A fitted model's guesses (not calculations).

1. LaPtP (P63/mmc): ML-r2SCAN ε2^inter(1.25 eV) 16
2. Hg₃BeTe₄ (I4̄2m, no. 121): ML-r2SCAN largest ωLO among the polar modes 417 cm-1
3. ordered NiHf₀.₅Zr₀.₅S₃ (R3̄m, no. 166): ML-r²SCAN+rVV10 theoretical minimum κL 0.76 W m⁻¹ K⁻¹
4. SiOS (P6₃mc, no. 186), at a temperature of 300 K: ML-r²SCAN+rVV10 percentage of lattice thermal conductivity from wave-like tunnelling 2
5. Zr3SeCl7 (P3m1): ML-r²SCAN+rVV10 ΔE(VB1–VB2) 0.02 eV
6. ordered SnTe₀.₅Se₀.₅ (Pmc2₁, no. 26): ML-r²SCAN+rVV10 electron DOS effective mass 0.5 m_0
7. FrGeIO₆ (P312, no. 149): ML-r2SCAN magnitude of the hydrostatic piezoelectric strain constant 0.0 pC/N
8. Be₄MgTe₅ (P4̄m2, no. 115): ML-r²SCAN+rVV10 vibrational Helmholtz energy A_vib at 600 K -118 meV/atom
9. BaZrIn₂Sb₂ (P3̄m1, no. 164): ML-r²SCAN+rVV10 longitudinal elastic wave velocity (vl) 3.5 km s⁻¹
10. MnAu₂ (P321, no. 150): ML-r2SCAN maximum on-site magnetic moment 4 Bohr magnetons
11. ordered Sn₀.₂₅Ge₀.₇₅IrF₆ (P1, no. 1): ML-r²SCAN and HSE06 strongest IR peak position 534 cm-1
12. Sr₄GdO(BO₃)₃ (Cm, no. 8): ML-r²SCAN shifted to the HSE06 gap predicted energy difference ΔE (absorption onset minus band gap) 0.50 eV
13. BaZrO₃ (R3̄c, no. 167), vanadium replacing zirconium: ML-DD-RSH-CAM (remark: further charges may be stable) donor level (+/0) below Ec 2.7 eV
14. Zr₆CuAs₂ (P6̄2m, no. 189): ML-r2SCAN spectral width of the hyperbolic regime 0.00 eV
15. Zn11Rh (I41/amd): ML-r2SCAN ε2^inter(1.25 eV) 46
16. Ca₁₂Mg₂Zn₂Ag₅Pd₃ (Pma2, no. 28): ML-r2SCAN DOS at the Fermi level 0.56 per eV per atom
17. Ca₂Co₃PO₉ (I4̄, no. 82): ML-r²SCAN+U and HSE06 max. shear d coefficient 30 pC/N
18. CaInBi (Cmcm, no. 63): ML-r²SCAN+rVV10 ε′(633 nm) 19
19. Rb₂TeClF₅ (P2₁/c, no. 14): ML-r²SCAN shifted to the HSE06 gap reciprocal dispersive power 40
20. Fe₂HgSnS₄ (P3̄m1, no. 164), at a temperature of 300 K: ML-r2SCAN lattice heat conductivity 1.6 W m⁻¹ K⁻¹
21. Be5VN5 (C2/m): ML-r2SCAN vibrational Helmholtz energy A_vib at 1000 K -69 meV/atom
22. BaSO₄ (I4₁/amd, no. 141): ML-r2SCAN dimensionless Fröhlich coupling strength for electrons 4
23. Ag₂ZnPuS₄ (I4̄2m, no. 121): ML-r2SCAN cv at 298 K 0.29 J g⁻¹ K⁻¹
24. CsBi(CrO₄)₂ (R3̄, no. 148): ML-r²SCAN shifted to the HSE06 gap + SOC index of refraction at 589 nm for light polarized perpendicular to the c-axis 2.2